Estimated by a model fitted to DFT

Task: estimate the ML-predicted HSE06 hybrid DFT result for a Ni–W defect pair (Ni_Y–W_Y) in cubic yttrium(III) oxide (remark: shallow levels aren't counted).
Answer: (-3/-4) defect level below the bottom of the conduction band 0.1 eV

Q: What does ML-estimated HSE06 hybrid DFT give for C on S's site next to Mg on W's site in 2H-WS2 in P63/mmc (remark: shallow levels aren't counted)?
A: The (-2/-3) defect level above the top of the valence band is 1.36 eV.

Task: estimate the ML-HSE06 hybrid DFT result for a Li–O defect pair (Li_Ge–O_i) in rutile germanium oxide in P42/mnm, #136.
Answer: complex binding energy (energy released on pairing) for (Li_Ge–O_i)′ formed from Li_Ge′ + O_i^× 2 eV

Task: estimate the ML-estimated HSE06 hybrid DFT result for a C–Co defect pair (C_Ga–Co_i) in gallium(III) arsenide.
Answer: complex binding energy (energy released on pairing) for EF at the VBM -0.14 eV

Q: What does estimated HSE06 hybrid DFT give for an Y–Mn defect pair (Y_Al–Mn_i) in α-aluminium oxide in R-3c, #167?
A: The complex binding energy (energy released on pairing) for (Y_Al–Mn_i)^• formed from Y_Al^× + Mn_i^• is 0.25 eV.

Task: estimate the surrogate HSE06 hybrid DFT result for diffusion of interstitial Zr in bixbyite scandium(III) oxide (q=+2).
Answer: migration barrier 2.27 eV

Task: estimate the ML-predicted HSE06 hybrid DFT result for a Bi–Zr defect pair (Bi_Si–Zr_Si) in silicon (remark: shallow levels aren't counted).
Answer: (+1/0) defect level above the top of the valence band 1.14 eV

Task: estimate the estimated HSE06 hybrid DFT result for Ti on Zr's site next to interstitial vanadium (V, which isn't a vacancy) in monoclinic ZrO2 in P21/c.
Answer: complex binding energy (energy released on pairing) for (Ti_Zr–vanadium_i)′′ formed from Ti_Zr′ + vanadium_i′ 0.42 eV

Q: What does ML-predicted HSE06 hybrid DFT give for C on Si's site next to Ga on Si's site in zinc-blende SiGe in F-43m (an ordered alloy)?
A: The complex binding energy (energy released on pairing) for EF at the CBM is 0.09 eV.

Task: estimate the surrogate HSE06 hybrid DFT result for a Mn–Sc defect pair (Mn_Zr–Sc_Hf) in monoclinic ordered Hf0.5Zr0.5O2 in Pc, #7 (an ordered alloy).
Answer: complex binding energy (energy released on pairing) for Fermi level at the host's own trapped hole's level 0.14 eV

Q: What does ML-estimated HSE06 hybrid DFT give for a Pt–Li defect pair (Pt_C–Li_i) in 4H-silicon carbide?
A: The complex binding energy (energy released on pairing) for neutral pair from neutral constituents is 2.23 eV.

Q: What does ML-estimated HSE06 hybrid DFT give for a Nb–Li defect pair (Nb_La–Li_i) in A-type lanthanum(III) oxide?
A: The complex binding energy (energy released on pairing) for (Nb_La–Li_i)′ formed from Nb_La′ + Li_i^× is 0.71 eV.

Task: estimate the ML-estimated HSE06 hybrid DFT result for a Ti–Zn defect pair (Ti_Mg–Zn_Mg) in magnesia.
Answer: complex binding energy (energy released on pairing) for (Ti_Mg–Zn_Mg)′ formed from Ti_Mg^× + Zn_Mg′ 0.25 eV

Task: estimate the ML-estimated HSE06 hybrid DFT result for a Ge–P defect pair (Ge_Zr–P_O) in zircon-type ZrSiO4.
Answer: complex binding energy (energy released on pairing) for (Ge_Zr–P_O)′′′ formed from Ge_Zr′′ + P_O′ 0.06 eV

Q: What does ML-HSE06 hybrid DFT give for Be on Ga's site next to interstitial Na in wurtzite GaN in P63mc?
A: The complex binding energy (energy released on pairing) for EF at the VBM is 0.44 eV.

Task: estimate the surrogate HSE06 hybrid DFT result for S on C's site next to interstitial Na in C in Fd-3m.
Answer: complex binding energy (energy released on pairing) for (S_C–Na_i)^• formed from S_C^× + Na_i^• 0.91 eV

Task: estimate the ML-predicted r2SCAN meta-GGA result for diffusion of interstitial N in zinc(II) oxide (q=-1).
Answer: migration barrier 1.56 eV

Q: What does ML-predicted r2SCAN meta-GGA give for diffusion of interstitial I in ordered crystalline IGZO (q=+3)?
A: The migration barrier is 1.35 eV.

Q: What does ML-HSE06 hybrid DFT give for an As–B defect pair (As_Si–B_Si) in alpha-quartz silicon dioxide (remark: shallow levels aren't counted)?
A: The (0/-2) defect level above the top of the valence band is 5.4 eV.

Q: What does surrogate HSE06 hybrid DFT give for a F–N defect pair (F_Ge–N_Ge) in germanium (remark: shallow levels aren't counted)?
A: The (+2/+1) defect level below the bottom of the conduction band is 0.51 eV.

Task: estimate the ML-predicted HSE06 hybrid DFT result for an As–vacancy defect pair (As_Ga–V_Ga) in gallium(III) phosphide.
Answer: complex binding energy (energy released on pairing) for (As_Ga–V_Ga)′′′ formed from As_Ga^× + V_Ga′′′ 0.29 eV

Q: What does surrogate HSE06 hybrid DFT give for Ca on Sn's site next to interstitial H in rutile SnO2 in P42/mnm?
A: The complex binding energy (energy released on pairing) for (Ca_Sn–H_i)′ formed from Ca_Sn′′ + H_i^• is 1.4 eV.

Q: What does ML-predicted HSE06 hybrid DFT give for a C–Mn defect pair (C_i–Mn_i) in h-boron nitride in P63/mmc, #194?
A: The complex binding energy (energy released on pairing) for EF at the CBM is 2.83 eV.

Task: estimate the surrogate HSE06 hybrid DFT result for F on O's site next to interstitial Mn in β-Ga2O3 in C2/m.
Answer: complex binding energy (energy released on pairing) for (F_O–Mn_i)^•• formed from F_O^• + Mn_i^• -0.37 eV

Task: estimate the ML-predicted HSE06 hybrid DFT result for a La–F defect pair (La_Zn–F_i) in zinc telluride.
Answer: complex binding energy (energy released on pairing) for neutral pair from neutral constituents 2.72 eV

Q: What does estimated HSE06 hybrid DFT give for an As–Si defect pair (As_In–Si_P) in indium(III) phosphide (remark: shallow levels aren't counted)?
A: The (+1/0) defect level above the top of the valence band is 0.98 eV.

Task: estimate the ML-r2SCAN meta-GGA result for Pt migration by the interstitial mechanism in YOF in R-3m (rhombohedral, charge +1).
Answer: migration barrier 1.71 eV

Task: estimate the ML-estimated HSE06 hybrid DFT result for Se on O's site next to interstitial H in HfO2 in Pca21.
Answer: complex binding energy (energy released on pairing) for (Se_O–H_i)^••••• formed from Se_O^•••• + H_i^• -0.36 eV

Q: What does surrogate HSE06 hybrid DFT give for a Mg–Ta defect pair (Mg_Sn–Ta_Sn) in tetragonal stannous oxide?
A: The complex binding energy (energy released on pairing) for neutral pair from neutral constituents is 0.3 eV.

Task: estimate the ML-predicted HSE06 hybrid DFT result for a P–Li defect pair (P_N–Li_i) in aluminum nitride.
Answer: complex binding energy (energy released on pairing) for (P_N–Li_i)^••• formed from P_N^•• + Li_i^• -0.63 eV

Q: What does ML-estimated HSE06 hybrid DFT give for a Be–F defect pair (Be_Ti–F_O) in anatase titania (remark: shallow levels aren't counted)?
A: The (+2/+1) defect level above the top of the valence band is 0.68 eV.

Q: What does ML-HSE06 hybrid DFT give for a La–Zn defect pair (La_In–Zn_In) in bixbyite indium sesquioxide in Ia-3, #206?
A: The complex binding energy (energy released on pairing) for EF at midgap is 0.19 eV.